# Surrogate-model predictions (not simulated directly)

compound	space group	system	method	remark	result
tetragonal MoO<sub>2</sub>(100) grown on Sc<sub>5</sub>Ge<sub>3</sub>(0001), lattice match 2	-	-	ML-r²SCAN+rVV10	this method failed a lab check	work of separation 3.4 J/m²
Ti	P6<sub>3</sub>/mmc	B as a dilute alloying solute	ML-DFT-r2SCAN	-	E<sub>sol</sub> relative to the pure solute element -0.3 eV
non-crystalline (In<sub>2</sub>O<sub>3</sub>)<sub>0.515</sub>(HfO<sub>2</sub>)<sub>0.485</sub>	-	-	ML-r²SCAN+rVV10	a learned potential made the glass	Young modulus 117 GPa
La<sub>3</sub>GaO<sub>6</sub>	Cmc2<sub>1</sub>	Si incorporated on the Ga sublattice	ML-r²SCAN with HSE06 band edges	further charges may be stable	E(+/0) - E<sub>VBM</sub> 4.9 eV
SrMg<sub>2</sub>As<sub>2</sub>(0001) contacted by Nb<sub>6</sub>C<sub>5</sub>(110), lattice match 2	-	-	ML-r²SCAN+rVV10 with HSE06 band edges	this method failed a lab check	n-SBH 0.5 eV
GaSI	Pnnm	-	ML-DD-r²SCANH with spin-orbit coupling	-	estimated band-gap energy 3.7 eV
La<sub>3</sub>Al<sub>2</sub>TiO<sub>9</sub>(010) surface	C2/m	-	ML-r²SCAN+U	-	γ<sub>surf</sub> 1.6 J/m²
Fe(OH)<sub>2</sub> homobilayer	-	-	ML-r²SCAN+rVV10	this method failed a lab check	work of separation 0.59 J/m²
Ra<sub>9</sub>Sr<sub>2</sub>CaSe<sub>12</sub>(010) surface	Cc	-	ML-DFT-r2SCAN	-	ionization potential (IP) 4.2 eV
GaFe<sub>2</sub>Bi<sub>3</sub>Se<sub>3</sub>O<sub>18</sub>	C2/c	-	ML-r²SCAN+rVV10	-	CBM effective mass 11 mₑ
AgSb<sub>4</sub>Te<sub>8</sub>Pd<sub>2</sub>	Pca2<sub>1</sub>	-	ML-r²SCAN, quasi-harmonic to first order	-	α<sub>V</sub>/3 at 300 K (r2SCAN) 15 ppm/K
Sn(100) on SrO(110) (rock salt structure)	-	-	ML-r²SCAN+rVV10 with HSE06 band edges	-	n-SBH 1.3 eV
non-crystalline Hf<sub>0.77</sub>La<sub>0.13</sub>Si<sub>0.1</sub>O<sub>1.53</sub>N<sub>0.27</sub>	-	-	ML-DFT-r2SCAN	a learned potential made the glass	DC dielectric constant 20
PtAuSn	F-43m	Au and Sn on each other's sites, charge: 0	ML-DFT-r2SCAN	-	E<sub>f</sub> (close antisite pair) 1.0 eV
Cr<sub>8</sub>InGa<sub>7</sub>Se<sub>16</sub>	Immm	-	ML-DFT-r2SCAN	-	shear modulus of elasticity 29 GPa
BaCuTeF	P4/nmm	Te on the F site	ML-r²SCAN with HSE06 band edges	further charges may be stable	E(0/−) - E<sub>VBM</sub> 0.3 eV
BaBiInO4	P21/c	-	ML-DFT-r2SCAN	-	high-frequency dielectric constant ε<sub>∞</sub> 4.7
non-crystalline (Al<sub>2</sub>O<sub>3</sub>)<sub>0.481</sub>(SiO<sub>2</sub>)<sub>0.281</sub>(HfO<sub>2</sub>)<sub>0.237</sub>	-	-	ML-r²SCAN+rVV10	a learned potential made the glass	formation energy per atom -3.2 eV per atom
Dy<sub>3</sub>Au<sub>5</sub>O<sub>12</sub>	Pccn	-	ML-DFT-r2SCAN	4f levels left out	estimated band-gap energy 1.8 eV
non-crystalline (SiO<sub>2</sub>)<sub>0.55</sub>(TiO<sub>2</sub>)<sub>0.45</sub>	-	-	ML-DFT-r2SCAN	a learned potential made the glass	DC dielectric constant 8
Ta7Ru6B8	P6/m	(10-10) surface	ML-DFT-r2SCAN	-	WF 4.5 eV
La<sub>6</sub>UO<sub>12</sub>(11-20) surface	R-3	-	ML-DFT-r2SCAN	-	ionization potential (IP) 4.1 eV
Ca<sub>5</sub>Y<sub>5</sub>In<sub>2</sub>Pd<sub>10</sub>	Amm2	-	ML-DFT-r2SCAN	-	electron-phonon resistivity at 300 K 33 μΩ·cm
AlGaAs<sub>2</sub> covered by a-Zn<sub>0.9</sub>Hf<sub>0.1</sub>O<sub>1.1</sub>	-	-	ML-r²SCAN with hybrid band edges	a learned potential made the glass; this method failed a lab check	electron injection barrier -0.9 eV
SmPd2Ge	Pnma, orthorhombic	-	ML-DFT-r2SCAN	-	ω<sub>p</sub> 2.3 eV
Ag	-	Mn as a dilute alloying solute	ML-DFT-r2SCAN	-	E<sub>sol</sub> relative to the pure solute element 0.2 eV
MoIr<sub>3</sub> in contact with 3C-SiC(110)	-	-	ML-r²SCAN with HSE06 band edges	this method failed a lab check	n-SBH 0.7 eV
Cu<sub>3</sub>Se<sub>2</sub> in contact with AlGaN<sub>2</sub>(000-1)	-	-	ML-r²SCAN with HSE06 band edges	this method failed a lab check	n-SBH 3.1 eV
Ca<sub>3</sub>PtO<sub>2</sub>(BO<sub>3</sub>)<sub>2</sub>(10-13) surface	P-3m1	from the bulk band edges	ML-DFT-r2SCAN	-	ionization potential (IP) 5.7 eV
HfAg<sub>2</sub>Hg<sub>2</sub>GeRh<sub>2</sub>	P-4m2	-	ML-r²SCAN+rVV10	-	estimated band-gap energy 0.0 eV
Cs<sub>2</sub>RbVF<sub>6</sub>	R-3m	-	ML-DFT-HSE06	-	high-frequency dielectric constant ε<sub>∞</sub> 2.2
MgIn<sub>2</sub>SiO<sub>6</sub>	Pm	at 300 kelvin	ML-DFT-r2SCAN	-	isotopically pure lattice thermal conductivity 7 W/(m K)